Machine-learning estimates, not calculations

ML-r2SCAN+rVV10 gives Pm-3m RuAl(110) on Pm-3n V3Si(110) a work of separation per unit area of 4.63 J/m^2. ML-r2SCAN+rVV10 predicts that palladium silicide (10−11) (Fe2P type) with a cerium(001) overlayer (remark: this method has passed no lab check, and failed one on pairs that react) has an interface separation energy of 3.14 J/m^2. ML-r2SCAN+rVV10 predicts that I4/mcm Hf2Si(101) on I4/mmm TiAl3(112) has a work of separation per unit area of 3.1 J/m^2. ML-r2SCAN+rVV10 predicts that the Fd-3m ZrMo$_2$(111)/R-3m thallium bismuth telluride (0001) interface (remark: this method failed a lab check: work of separation) has a work of separation per unit area of 1.7 J/m^2. ML-r2SCAN+rVV10 predicts that Fm-3m LaH2(111) on P63/mmc Ti2AlN(0001) has a work of separation per unit area of 2.21 J/m^2. ML-r2SCAN+rVV10 predicts that P-3m1 Ag2F(10-10) on C2/m CoGe(001) has a work of separation per unit area of 2.16 J/m^2. ML-r2SCAN+rVV10 gives the P6$_3$/mmc osmium(10-10)/R-3m Sr$_3$P$_2$O$_8$(0001) interface (remark: this method failed a lab check: work of separation) a work of separation per unit area of 0.7 J/m^2. ML-r2SCAN+rVV10 gives S-terminated Ti$_2$SC(0001) (211 MAX type) with a platinum(111) overlayer (remark: this method has passed no lab check, and failed one on pairs that react) an interface separation energy of 1.88 J/m^2. ML-r2SCAN+rVV10 predicts that the P-3m1 titanium disulfide (0001)/Fd-3m magnesium aluminate (100) interface has a work of separation per unit area of 0.24 J/m^2. ML-r2SCAN+rVV10 predicts that the P4/nmm TaMoN(001)/P6$_3$/mmc erbium(10-11) interface has a work of separation per unit area of 2.74 J/m^2. ML-r2SCAN+rVV10 gives the P6$_3$/mmc AlTi$_4$N$_3$(0001)/Pnma Cd$_2$GeAs$_4$(001) interface (remark: this method failed a lab check: work of separation) a work of separation per unit area of 2.84 J/m^2. ML-r2SCAN+rVV10 gives aluminum nitride (11−20) (wurtzite type) with a cerium(001) overlayer (remark: this method failed its lab check) an interface separation energy of 2.17 J/m^2. ML-r2SCAN+rVV10 predicts that the Fm-3m rhodium(100)/Fd-3m LaRh$_2$(111) interface has a work of separation per unit area of 3.68 J/m^2. ML-r2SCAN+rVV10 gives the P2$_1$3 PtAl(110)/P4$_2$/nmc Nb$_4$O$_5$(100) interface a work of separation per unit area of 4.12 J/m^2. ML-r2SCAN+rVV10 predicts that CuZn(110) on CdF2(110) (fluorite structure) (remark: this method failed a lab check: a work of adhesion's change between two substrates) has an interface separation energy of 1.13 J/m^2. ML-r2SCAN+rVV10 gives the P6$_3$/mmc strontium(10-10)/Pbam calcium orthostannate (010) interface (remark: this method failed a lab check: work of separation) a work of separation per unit area of 2.77 J/m^2.